| Compound | Symmetry | Case | Theory | Remark | Result |
|---|---|---|---|---|---|
| Ir2Rh(01-11) | #164 | - | ML-r2SCAN meta-GGA | - | E_vac − E_F 5.42 eV |
| CrCa2SrN3(01-1) | #2 | from the bulk band edges | ML-HSE06 hybrid DFT | - | ionization energy 2.78 eV |
| SrZrAs2O8 | #12 | - | ML-HSE06 hybrid DFT | - | electronic dielectric constant 2.97 |
| cubic BaO(100) with a tetragonal Hf3Si2(111) overlayer | - | - | ML-r2SCAN+rVV10 with HSE06 band edges | this method failed a lab check | Φ_Bn 0.05 eV |
| Ge0.6Al0.2Se0.2 glass | - | - | ML-r2SCAN+rVV10 | a learned potential made the glass | density ρ 4.64 g/cm^3 |
| TeLaOxNy glass (Te:La = 85:15, O:N = 82:18) | - | - | ML-HSE06 hybrid DFT | a learned potential made the glass | predicted band gap (tail states included) 3.08 eV |
| TiRb4GeBr4F8 | #139 | - | ML-r2SCAN+rVV10 | - | hole mass 2.75 mₑ |
| BeMn2Ca4O7 | #29 | vacancy-mediated Be self-diffusion, ion charge: 2, path: the easiest | ML-r2SCAN on a learned potential's paths | - | migration barrier E_m 1.93 eV |
| Pt6Co2SeS7 | #121 | - | ML-r2SCAN meta-GGA | - | modulus of elasticity in shear 38.2 GPa |
| Ti3Ir deposited on Si(100), with S segregated at the interface | - | - | ML-r2SCAN meta-GGA | - | energy per unit interface area -0.09 J m⁻² |
| Pm-3m ScAl3(100) on R-3m ScAlCO(10-11) | - | - | ML-r2SCAN+rVV10 with HSE06 band edges | this method failed a lab check | Φ_Bn 0.51 eV |
| Nb3Ge | #86 | v_Nb (q = 0), Nb-rich conditions | ML-r2SCAN meta-GGA | - | ΔE_f 2.61 eV |
| junction between AlxGa1−xP (x = 0.0625) and AlxGa1−xAs (x = 0.625) (substrate: AlAs0.3125Sb0.6875(110)) | - | - | ML-HSE06 + spin-orbit coupling | this method failed a lab check | conduction band offset of Al0.625Ga0.375As with respect to Al0.0625Ga0.9375P 0.42 eV |
| CuAg2AsO4 | #1 | Sr_Ag | ML-HSE06 hybrid DFT | further charges may be stable | trap level E_t − E_v (+/0) 0.97 eV |
| BaAl(BO3)F2 | P-62c | Ga on Ba's site, in the growth that favours it most | ML-r2SCAN with HSE06 band edges | further charges may be stable | formation energy with the Fermi level at midgap 2.71 eV |
| PbHf0.75Ti0.25O3/BaZr0.5Sn0.5O3 on Sr0.5Pb0.5Hf0.25Sn0.75O3(001) | - | - | an ML model of a dielectric-dependent hybrid + spin-orbit coupling | this method failed a lab check | valence band offset of PbHf0.75Ti0.25O3 with respect to BaZr0.5Sn0.5O3 1.27 eV |